Output of a DFT surrogate for known or invented materials (not first-principles results)

ML-r2SCAN+rVV10 with HSE06 band edges gives monolayer WSe2 on IrTe2 (remark: this method failed a lab check) an n-type SBH of 1.24 eV.

ML-r²SCAN gives the TiRh3/AlAs(110) contact an interfacial energy of 0.35 J/m².

ML-HSE06+SOC predicts that the junction between Si1−xGex (x = 0.40625) and Si1−xGex (x = 0.84375) on a (001) Si0.40625Ge0.59375 substrate (remark: this method failed a lab check) has a valence band offset Ev(Si0.59375Ge0.40625) − Ev(Si0.15625Ge0.84375) of -0.38 eV.

ML-r2SCAN+rVV10 with HSE06 band edges predicts that Pnma Sr3GeO(010) on P63/mmc MoTe2(0001), fit 2 has a valence band offset Ev(Sr3GeO) − Ev(MoTe2) of 1.07 eV.

ML-r²SCAN predicts that KLa5V2O13 [C2/m] has a predicted band gap Eg of 3.30 eV.

ML-r2SCAN+rVV10 predicts that triclinic C6H5K2NaO7 [P-1, #2] has a predicted band gap Eg of 5.08 eV.

ML-r²SCAN gives a (311) slab of cubic O6SnSr2Zr [Fm-3m, #225] a surface energy γ of 1.48 J/m².

ML-r²SCAN predicts that Mn3Co on amorphous SiO2 (remark: a learned potential made the glass) has an ideal work of separation with unrelaxed surfaces of 1.27 J/m².

ML-r2SCAN with HSE06 band edges predicts that the Zr5Ge3/c-BN(110) contact (remark: this method failed a lab check) has an n-type SBH of 2.92 eV.

ML-r2SCAN+rVV10 gives hexagonal Au3BaLi2 [P6/mmm, #191] a K0 of 53 GPa.

ML-r²SCAN gives Sc as a dilute alloying solute in cubic Sn [Fd-3m, #227] an enthalpy of dissolution of the solute from its elemental form of 0.49 eV.

ML-r2SCAN and r2SCAN+rVV10 predicts that orthorhombic ClHO3 [P2_12_12_1, #19] has an optical permittivity ε_opt of 2.53.